{"compound": "rhombohedral CrSiTe3", "space_group": "R-3", "method": "ML-r2SCAN+rVV10", "modulus of rigidity [GPa]": 18.7}
{"compound": "monoclinic BiAl2O5", "space_group": "P2_1/m", "method": "ML-DFT-r2SCAN", "modulus of rigidity [GPa]": 82}
{"compound": "UNi", "space_group": "Pnma", "method": "ML-DFT-r2SCAN", "modulus of rigidity [GPa]": 32.8}
{"compound": "monoclinic BaLa6Te8", "space_group": "P2/m", "method": "ML-DFT-r2SCAN", "modulus of rigidity [GPa]": 23.0}
{"compound": "tetragonal Sr2Rh2Sn", "space_group": "P4/m", "method": "ML-DFT-r2SCAN", "modulus of rigidity [GPa]": 25.5}
{"compound": "monoclinic K3AcNp2S6", "space_group": "C2/m", "method": "ML-r2SCAN+rVV10", "modulus of rigidity [GPa]": 26.1}
{"compound": "tetragonal La8Rh5Ir", "space_group": "I-4", "method": "ML-DFT-PBEsol", "modulus of rigidity [GPa]": 18.4}
{"compound": "monoclinic Fe5CoAl6", "space_group": "P2/m", "method": "ML-DFT-r2SCAN", "modulus of rigidity [GPa]": 87}
{"compound": "orthorhombic Y3Sc3In2", "space_group": "Pmmm", "method": "ML-DFT-r2SCAN", "modulus of rigidity [GPa]": 36.3}
{"compound": "rhombohedral Sr2Cu9AgPd4", "space_group": "R-3m", "method": "ML-DFT-r2SCAN", "modulus of rigidity [GPa]": 40.8}
{"compound": "Co3BeSi4", "space_group": "C2/m", "method": "ML-DFT-r2SCAN", "modulus of rigidity [GPa]": 91}
{"compound": "monoclinic Ta4Nb2Ga3C3", "space_group": "C2/c", "method": "ML-DFT-r2SCAN", "modulus of rigidity [GPa]": 119}